Estimated by a model fitted to DFT

According to ML-estimated HSE06, a single O vacancy with substitutional Sr on the Al site as its nearest neighbour in α-Al2O3 has a binding energy of the complex formed via Sr_Al(-1) + v_O(-1) → Sr_Al–v_O(-2) of 1.12 eV.
At the ML-predicted HSE06 level, the Li_Zn-Si_Zn pair in InGaZnO4 (space group P2/m) (an ordered alloy) shows a binding energy (positive if they attract) (Fermi level at the valence band's top) of 0.08 eV.
According to ML-HSE06, Pd on Si's site next to Zn on Si's site in silicon has a charge-neutral pair binding energy of 1.97 eV.
At the ML-HSE06 level, substitutional N on the O site next to substitutional C on the Ga site in β-Ga2O3 shows a binding energy for C_Ga(+1) + N_O(+1) → C_Ga–N_O(+2) of 0.94 eV.
At the surrogate HSE06 level, silver on the zinc site paired with germanium at a zinc site in B4 ZnO shows a binding energy (Fermi level at the conduction band's bottom) of 0.91 eV.
At the ML-predicted HSE06 level, a complex of Ti at a site normally held by Y and the Ca-on-Y substitution at nearest-neighbour separation in bixbyite Y2O3 shows a binding energy (positive if they attract) (Ca_Y(-1) + Ti_Y(+1) → Ca_Y–Ti_Y(0)) of 0.45 eV.
According to surrogate HSE06, Ba on Si's site next to Sc on Si's site in β-Si3N4 has a binding energy (positive if they attract) (between neutral defects) of 1.2 eV.
At the ML-predicted HSE06 level, the nearest-neighbour pair of the Be_Al substitutional defect and In occupying one Al site in rhombohedral LaAlO3 shows a E_B (neutral) of 0.17 eV.
According to ML-estimated HSE06, the S-on-O substitution with a single K interstitial as its nearest neighbour in HfZrO4 (space group Pc) (an ordered alloy) has a binding energy (positive if they attract) (Fermi level at the conduction band's bottom) of 0.4 eV.
According to estimated HSE06, Fe on the C sublattice adjacent to Sb substituting for Si in beta-SiC has a binding energy (positive if they attract) (Fe_C(+2) + Sb_Si(+1) → Fe_C–Sb_Si(+3)) of -0.84 eV.
At the ML-predicted HSE06 level, a Cl interstitial beside a F_S substitution in zinc-blende ZnS shows a complex binding energy for total charge 0 of 1.51 eV.
At the ML-HSE06 level, a complex of P replacing a Ge atom and a Cr atom at an interstitial site in germanium shows a binding energy (positive if they attract) (P_Ge(+1) + Cr_i(+1) → P_Ge–Cr_i(+2)) of -0.19 eV.